# Neural-network predictions for materials that may not exist (not simulated directly)

When a-Se₅₃Sb₄₇ is calculated with an ML model of a learned potential, the mass density is 5.31 g/cc. When Na₂Ti₆O₁₃ (P4₂/mmc) (at 300 K) is calculated with ML-r²SCAN, the isotopically pure lattice thermal conductivity is 2.42 W/m-K. When C₁₀H₁₁Mg₃O₅ (P1̄) is calculated with ML-HSE, the predicted bandgap energy is 4.74 eV. When the Ga₀.₅₆₂₅In₀.₄₃₇₅As/Ga₀.₈₇₅Al₀.₁₂₅As heterojunction on GaAs(001) is calculated with ML-HSE06 with spin–orbit coupling (remark: this method failed a lab check), the E_v(In₀.₄₃₇₅Ga₀.₅₆₂₅As) - E_v(Al₀.₁₂₅Ga₀.₈₇₅As) is 0.24 eV. We ran ML-r²SCAN on Ba₂CdH₄Cl₂ (105) (I4/mmm) and found that its ionisation energy is 5.10 eV. We ran ML-r2SCAN+rVV10 with HSE06 band edges on monolayer MoSSe (Se side down) on HfTe2 (remark: this method failed a lab check) and found that its E_c − E_F at the interface is 1.21 eV. When CaY₂Ta₂O₉ (Cmc2₁) is calculated with ML-r²SCAN, the average electron effective mass is 1.42 m₀. When the NbO/AlGaAs₂(110) contact is calculated with ML-r2SCAN with HSE06 band edges (remark: this method failed a lab check), the E_c − E_F at the interface is 1.02 eV. When the PtSn₂/InAs(110) contact is calculated with ML-r²SCAN, the interfacial energy γ is 0.69 J/m². When Si/S site exchange in Ca₂SiS₄ (Fddd) (charge: 0) is calculated with ML-r2SCAN+rVV10, the antisite pair formation energy (nearby sites) is 6.07 eV. When a H vacancy defect (VH) in Zn₂YHO₃ (P4/nmm) is calculated with ML-DD-RSH-CAM (remark: further charges may be stable), the (0/-1) CTL above the VBM is 4.02 eV. When Co₃SnSi (100) (Pm3̄m) is calculated with ML-r²SCAN, the workfunction is 4.50 eV. When InSn2Bi (P4/mmm) is calculated with ML-r2SCAN+rVV10, the plasma frequency is 8.71 eV. When Br on S's site in ZnS (F-43m) is calculated with ML-HSE (remark: further charges may be stable), the (+1/0) CTL above the VBM is 3.41 eV. We ran ML-r²SCAN on SrRh2Ga2 (I4/mmm) and found that its intrinsic resistivity at 300 K is 21.0 μΩ cm. When PaFe2Zn6 (Immm) is calculated with ML-r²SCAN, the K_0 is 104 GPa. When InP/In0.5Al0.5As0.8125P0.1875 on GaAs0.375Sb0.625(001) is calculated with ML-HSE06 with spin–orbit coupling (remark: this method failed a lab check), the E_v(InP) - E_v(In₀.₅Al₀.₅As₀.₈₁₂₅P₀.₁₈₇₅) is -0.13 eV. We ran ML-HSE on MgRhMn₂ (P2₁/c) and found that its predicted bandgap energy is 0.05 eV. We ran ML-r2SCAN+rVV10 on Rb₂HgI₄ (010) (P2₁/m) (from the bulk band edges) and found that its ionisation energy is 6.15 eV. When amorphous As25Ge20Al13Se36S6 is calculated with ML-r2SCAN+D3 (remark: a learned potential made the glass), the predicted electronic gap not counting tail states is 1.67 eV. When Ac₄Mn₃O₁₂ (P2₁/c) is calculated with ML-r²SCAN, the formation energy per atom is -2.98 eV/atom. We ran ML-r2SCAN with HSE06 band edges on a H interstitial defect (Hᵢ) in tetragonal double perovskite Sr₂GaSbO₆ (in the growth that favours it most) (remark: further charges may be stable) and found that its defect formation enthalpy with the Fermi energy at midgap is 0.36 eV. We ran ML-r2SCAN+rVV10 on a-CaO-B₂O₃-SiO₂ (molar ratio 54.4:18.3:27.2) (remark: a learned potential made the glass) and found that its tensile modulus is 65 GPa. We ran ML-r²SCAN on Fe2Ge3O9 (P63/m) and found that its mean linear CTE at 300 K is 4.8 10⁻⁶/K. We ran ML-r²SCAN on the Hf₃Rh₅/Si(111) contact and found that its interfacial energy γ is -0.01 J/m². When a-SnO₂-Nb₂O₅ (molar ratio 67.5:32.5) is calculated with ML-r²SCAN (remark: a learned potential made the glass), the total dielectric constant (electronic + ionic) is 17.4. When Ti(0001) in contact with Ti-terminated Ti₂SnC(0001) (211 MAX type) is calculated with ML-r2SCAN+rVV10 (remark: this method failed a lab check), the separation work is 4.37 J/m². When Sr₆YSc(AsO₃)₆ (R3̄) (at 300 K) is calculated with ML-r²SCAN, the isotopically pure lattice thermal conductivity is 1.17 W/m-K. When Cmc21 K2Se3(100) on P21/m ZrSe3(001) is calculated with ML-r2SCAN+rVV10 with HSE06 band edges, the E_v(K₂Se₃) - E_v(ZrSe₃) is -0.01 eV. When Hf₆PdGa₂ (101̄0) (P6̄2m) is calculated with ML-GGA-PBEsol, the surface formation energy is 2.02 J/m². When F-43m GaSb(110) on Ibam SiSe2(010) is calculated with ML-r2SCAN+rVV10 with HSE06 band edges, the E_v(GaSb) - E_v(SiSe₂) is 1.78 eV. We ran ML-r2SCAN+rVV10 with HSE06 band edges on Pm-3m HoHg(110) on Fm-3m PbS(100) (remark: this method failed a lab check; 4f levels left out) and found that its E_c − E_F at the interface is -0.20 eV.